Estimates, from a fitted model

Columns: ML-estimated forbidden gap [eV]; ML-estimated atomic volume [Å³]; ML-estimated bulk modulus [gigapascals]
LiCu₁.₂Ag₁.₈TiTe₄, 1.27, 27, 29
Ag₀.₇₈Al₀.₈₇Ga₀.₁₃Se₂, 2.56, 24, 52
SrNdCu₀.₉₉Ag₀.₀₁S₃, 2.33, 23, 60
Bi2Te0.05Se2.95, 0.38, 28, 40
CsYTe₂, 2.46, 39, 29
MgO0.5S0.5, 5.22, 13.7, 100
Sr₀.₉₆PPb₀.₀₄S₃ (P2₁/c, No. 14), 3.61, 24, 35
LiK₃BeCd₃P₄, 1.60, 23, 38
Sr₃Fe₂WO₉, 2.09, 12.3, 160
Ag₂In₂GeTe₆, 0.86, 31, 29
CsCo₀.₂Zn₀.₈Br₃, 3.40, 34, 14
NiS₁.₈₈Se₀.₁₂, 0.45, 15.6, 90
Cs2AgBi0.12Sb0.88Br6, 2.14, 36, 23
NaTa3(TeSe6)2, 1.01, 25, 33
MoSBr₄, 1.79, 30, 10
Sr2Ba(BO3)2, 5.83, 14.1, 70
LaTe₀.₀₄O₁.₉₆, 4.24, 15.8, 140
Tl₂SnAs₁.₆In₀.₄S₆, 1.74, 26, 24
Sn2SbS1.9Se0.1I3, 1.60, 33, 20
GePdCl₄ (Pbcn, No. 60), 2.54, 26, 13
Cl₁.₉I₀.₁Pb, 4.11, 27, 31
Yb₃BiO₆, 3.62, 14.3, 120
K₂Ga₂GeTe₆, 1.17, 34, 17
Bi1.3Sb0.7Te3, 0.15, 33, 37
Cd₀.₁Ga₀.₈Sb₀.₉Te₀.₂, 0.69, 29, 54
TbYO₃, 5.41, 14.4, 150
AsTeY, 0.64, 25, 73
HgBi₂Te₄, 0.24, 33, 36
HoSbO₄ (C2/c, No. 15), 4.37, 12.5, 170
BIO, 4.80, 25, 13
AgAl₀.₈Ga₀.₂Te₂, 1.97, 30, 43
BaNa₄Ge₂B₂S₁₀, 3.21, 23, 27